ML estimates (not simulated directly).

Calculations on Ti2HfN4 in Pbam with ML-r2SCAN shifted to the HSE06 gap yield a static index of refraction (electronic only) of 3.38.
Calculations on triclinic C14H24AuKN2O6S2 in P-1 with ML-r2SCAN+rVV10 shifted to the HSE06 gap yield a static index of refraction (electronic only) of 1.69.
Calculations on monoclinic ZrRb2BrF5 in Cm with ML-r2SCAN+rVV10 shifted to the HSE06 gap yield a static index of refraction (electronic only) of 1.544.
Calculations on Hf6O11 in P-1 with ML-r2SCAN+U shifted to the HSE06 gap yield a static index of refraction (electronic only) of 2.33.
With ML-r2SCAN shifted to the HSE06 gap, we obtain for tetragonal PtBa2N2 in I4/mmm a static index of refraction (electronic only) of 2.99.
With ML-r2SCAN shifted to the HSE06 gap, we obtain for trigonal Ca2SiSe2S2 in P3m1 a static index of refraction (electronic only) of 2.21.
Calculations on tetragonal AlInAg2Se4 in I-4 with ML-r2SCAN shifted to the HSE06 gap yield a static index of refraction (electronic only) of 2.57.
Calculations on NiCoCl4 in P2/m with ML-r2SCAN+U+rVV10 shifted to the HSE06 gap yield a static index of refraction (electronic only) of 1.90.
Calculations on cubic AlKCs2Cl6 in Fm-3m with ML-r2SCAN+rVV10 shifted to the HSE06 gap yield a static index of refraction (electronic only) of 1.66.
Calculations on orthorhombic BSF in Amm2 with ML-r2SCAN+rVV10 shifted to the HSE06 gap yield a static index of refraction (electronic only) of 1.88.
With ML-r2SCAN+U shifted to the HSE06 gap, we obtain for Zn2CrV3O8 in R-3 a static index of refraction (electronic only) of 2.12.
With ML-r2SCAN+U shifted to the HSE06 gap, we obtain for triclinic WLaGeO5 in P-1 a static index of refraction (electronic only) of 2.19.